Surrogate-model predictions

compound, method, remark, ideal work of separation [J m-2]
rhombohedral LaCuO₂(011̄2) on a tetragonal InGaAs₂(001) [zincblende (100)] substrate, ML-predicted r2SCAN+rVV10, -, 0.97
hexagonal YGa₂(101̄1) on a tetragonal Hf₃Te₂(001) substrate, ML-predicted r2SCAN+rVV10, -, 0.65
Ibam Ti6Ge5(010) on P-3m1 HfS2(0001), ML-predicted r2SCAN+rVV10, this method failed a lab check: work of separation, 0.75
P-3m1 Co2AlSi2(11-20) on Pm-3m Ti3AlC(110), ML-predicted r2SCAN+rVV10, -, 3.84
cubic HoTe(100) on a cubic YH₂(110) substrate, ML-predicted r2SCAN+rVV10, -, 1.11
hexagonal Mg(0001) on a cubic CdTe(100) substrate, ML-predicted r2SCAN+rVV10, this method failed a lab check: work of separation, 0.56
Al(001) on MoB2(01−12) (rhombohedral MoB2 structure), ML-predicted r2SCAN+rVV10, "this method has passed no lab check, and failed one on pairs that react", 3.28
hexagonal Dy(101̄0) on a rhombohedral SrSn₂As₂(0001) substrate, ML-predicted r2SCAN+rVV10, -, 1.88
bcc Mo(111) on a monoclinic CuAl(001) substrate, ML-predicted r2SCAN+rVV10, -, 4.02
W5Si3-type W₅Si₃(101)/In(101) interface, ML-predicted r2SCAN+rVV10, "this method has passed no lab check, and failed one on pairs that react", 2.28
Pm-3m HfRu(111) on Pm-3m MgPd(110), ML-predicted r2SCAN+rVV10, -, 3.07
Pb(001) on Bi2O3(−101) (bismite structure), ML-predicted r2SCAN+rVV10, this method failed a lab check: a work of adhesion's change between two substrates, 0.55
CsCl-type SmRh(100) on a wolframite InNbO₄(111̄) substrate, ML-predicted r2SCAN+rVV10, this method failed a lab check: work of separation, 2.84
Zr-terminated orthorhombic perovskite-type CaZrO₃(010)/RuAl(110) interface, ML-predicted r2SCAN+rVV10, this method failed a lab check: a work of adhesion's change between two substrates, 1.65
hexagonal AlN(112̄0) on a tetragonal MnF₂(100) substrate, ML-predicted r2SCAN+rVV10, -, 1.77
rhombohedral Bi₄Se₃(0001) on a cubic Cs₂GeF₆(111) substrate, ML-predicted r2SCAN+rVV10, this method failed a lab check: work of separation, 0.18
P63/mmc Pm(0001) on Fddd TiGe2(010), ML-predicted r2SCAN+rVV10, -, 2.49
P6/mmm LaGa2(10-12) on I-42m Cu2CdSiTe4(001), ML-predicted r2SCAN+rVV10, this method failed a lab check: work of separation, 1.61
β-Ta₂N(101̄0) on a monoclinic InTaO₄(010) substrate, ML-predicted r2SCAN+rVV10, this method failed a lab check: work of separation, 3.24
Ni(001) on Mo-ended MoB2(0001) (rhombohedral MoB2 structure), ML-predicted r2SCAN+rVV10, "this method has passed no lab check, and failed one on pairs that react", 5.13
I4/m Ti5Te4(100) on P-4m2 InGaAs2(100) [zincblende (110)], ML-predicted r2SCAN+rVV10, this method failed a lab check: work of separation, 0.43
loellingite FeAs₂(010) on an orthorhombic Sr₂Sn(100) substrate, ML-predicted r2SCAN+rVV10, -, 1.33
hexagonal Ta₂AlC(0001) on a rhombohedral SbI₃(101̄1) substrate, ML-predicted r2SCAN+rVV10, this method failed a lab check: work of separation, 2.21
orthorhombic V₆Si₅(010) on a rhombohedral GaF₃(101̄4) substrate, ML-predicted r2SCAN+rVV10, this method failed a lab check: work of separation, 1.93
trigonal IrGe₄(101̄0) on an orthorhombic YCuS₂(100) substrate, ML-predicted r2SCAN+rVV10, this method failed a lab check: work of separation, 0.88
monoclinic TiO(001) on a cubic CoSi₂(110) substrate, ML-predicted r2SCAN+rVV10, -, 2.5
Pm-3m VRh3(111) on P63/mmc Ti3SiC2(0001), ML-predicted r2SCAN+rVV10, -, 5.16
I4/mmm NbPd3(001) on Pm-3m CsBr(100), ML-predicted r2SCAN+rVV10, this method failed a lab check: work of separation, 0.64
tetragonal AgInSe₂(101) on a cubic CsBr(110) substrate, ML-predicted r2SCAN+rVV10, -, 0.3
fcc Al(111) on an orthorhombic LaRh(010) substrate, ML-predicted r2SCAN+rVV10, -, 2.01
Pna21 BeSiN2(010) on Fm-3m Rb2Te(111), ML-predicted r2SCAN+rVV10, -, 0.52
monoclinic ZrTe₃(001) on an A15 Nb₃Te(100) substrate, ML-predicted r2SCAN+rVV10, -, 1.88